Machine-learning estimates, not calculations

According to ML-HSE06, a complex of C substituting for Ga and a F atom at an interstitial site in α-GaN (remark: shallow levels aren't counted) has a +2/+1 ionization level above the VBM of 0.46 eV.

According to estimated HSE06, Ca on Al's site next to interstitial Li in wurtzite AlN (P63mc) (remark: shallow levels aren't counted) has a ε(+2/+1) above the valence band maximum of 0.04 eV.

According to ML-predicted HSE06, the first-neighbour pair formed by F at an interstitial site and a single Sn atom replacing Zr in baddeleyite (ZrO2) (remark: shallow levels aren't counted) has a (+1/0) level measured from the valence band maximum of 0.58 eV.

According to ML-estimated HSE06, the Nb_Sn-Se_O complex in rutile SnO2 (remark: shallow levels aren't counted) has an energy of the +5/+3 transition above the valence band top of 0.34 eV.

According to ML-HSE06, the Ga_i-Ga_i complex in β-Ga2O3 (remark: shallow levels aren't counted) has a ε(+6/+4) above the valence band maximum of 2.83 eV.

At the ML-HSE06 level, the first-neighbour pair formed by Cl occupying one O site and one N atom in an interstitial position in α-Al2O3 (remark: shallow levels aren't counted) shows a +4/+3 level relative to the VBM of 0.25 eV.

At the estimated HSE06 level, an interstitial O atom next to an extra K atom between lattice sites in polar orthorhombic HfO2 (remark: shallow levels aren't counted) shows a transition level above valence band (+1/-1) of 2.07 eV.

At the estimated HSE06 level, the Ge_B-Co_i complex in h-BN (P63/mmc) (remark: shallow levels aren't counted) shows a 0/-1 ionization level above the VBM of 5.22 eV.

At the ML-predicted HSE06 level, In on W's site next to Ni on W's site in 2H-WS2 (P63/mmc) (remark: shallow levels aren't counted) shows a ε(0/-1) above the valence band maximum of 0.02 eV.

According to estimated HSE, a vanadium interstitial defect paired with a silver dopant on a zinc site in ZnGaInO4 (P2/m) (an ordered alloy) (remark: shallow levels aren't counted) has a transition level above valence band (+2/+1) of 2.19 eV.

At the ML-HSE06 level, the 1NN complex of the Pd_Si substitutional defect with a single Bi atom replacing Si in Si-I (remark: shallow levels aren't counted) shows a transition level above valence band (+1/0) of 0.5 eV.

According to ML-HSE06, interstitial Ni next to the O monovacancy in hexagonal La2O3 (remark: shallow levels aren't counted) has a ε(+2/+1) referenced to the valence band edge of 3.83 eV.